Output of a DFT surrogate for real and hypothetical materials (not first-principles results)

Q: What does ML-r2SCAN with HSE06 band edges give for the hydrogen interstitial in Cr4O12Sn3 in P1 (remark: further charges may be stable)?
A: The ε(+/0) − Ev is 3.03 eV.

Task: estimate the ML-r2SCAN result for CuTa2O6 in Pmmm.
Answer: bulk modulus 212 GPa

Q: What does ML-r2SCAN+rVV10 give for BGa2Ir6 in Fm-3m?
A: The ΔEf is -0.25 eV per atom.

Q: What does ML-r2SCAN give for amorphous Zn85Al8In7 oxide (remark: a learned potential made the glass)?
A: The static relative permittivity is 12.1.

Task: estimate the ML-r2SCAN result for a single Te ↔ Zr site swap in Te4Zr5 in I4/m (charge: 0).
Answer: close anti-site pair energy 3.96 eV

Q: What does ML-r2SCAN give for Co2NiSe4 in Fd-3m?
A: The estimated band gap is 0.00 eV.

Task: estimate the ML-r2SCAN result for a dilute Hf dopant in Mo (molybdenum).
Answer: enthalpy of dissolution of the solute from its elemental form -0.46 eV

Q: What does ML-r2SCAN+U give for Na6O15V4Zn2 in P2/c?
A: The effective mass of a hole (m*h) is 7.2 mₑ.